Machine-learning estimates, not calculations

Compound & Functional & Remark & Result \\
\hline
film of fcc Pt(111) on hexagonal Y$_{5}$Ge$_{3}$(10-10) & ML-predicted r²SCAN+rVV10 & - & interface separation energy 4.4 J/m^2 \\
film of CsCl-type ThTe(110) on CrB-type NiB(111) & ML-predicted r²SCAN+rVV10 & - & interface separation energy 2.5 J/m^2 \\
film of C15 HfMo$_{2}$(100) on β-PbF$_{2}$(111) & ML-predicted r²SCAN+rVV10 & this method failed a lab check: work of separation & interface separation energy 2 J/m^2 \\
film of fcc Au(110) on orthorhombic BaAg$_{2}$(121) & ML-predicted r²SCAN+rVV10 & - & interface separation energy 2.1 J/m^2 \\
Fm-3m MgS(100) on R-3m BaSiF6(11-20) & ML-predicted r²SCAN+rVV10 & - & interface separation energy 0.3 J/m^2 \\
film of monoclinic LaNbO$_{4}$(010) on tetragonal ZnF$_{2}$(100) & ML-predicted r²SCAN+rVV10 & - & interface separation energy 0.8 J/m^2 \\
film of cubic Ni$_{3}$Ge(110) on spinel ZnRh$_{2}$O$_{4}$(110) & ML-predicted r²SCAN+rVV10 & this method failed a lab check: work of separation & interface separation energy 3.2 J/m^2 \\
Au(111) on baddeleyite-structured HfO$_{2}$(111) & ML-predicted r²SCAN+rVV10 & this method failed a lab check: a work of adhesion's change between two substrates & work of interfacial separation per unit area 0.7 J/m^2 \\
film of hexagonal WN(0001) on hexagonal CdSe(10-10) & ML-predicted r²SCAN+rVV10 & this method failed a lab check: work of separation & interface separation energy 2 J/m^2 \\
film of β-Ta$_{2}$N(0001) on cubic SrTiO$_{3}$(100) & ML-predicted r²SCAN+rVV10 & this method failed a lab check: work of separation & interface separation energy 3.5 J/m^2 \\
film of cubic Na$_{2}$S(110) on rhombohedral NaTmS$_{2}$(10-14) & ML-predicted r²SCAN+rVV10 & - & interface separation energy 0.6 J/m^2 \\
film of chalcopyrite MgGeP$_{2}$(110) on tetragonal CuGaS$_{2}$(101) & ML-predicted r²SCAN+rVV10 & - & interface separation energy 0.8 J/m^2 \\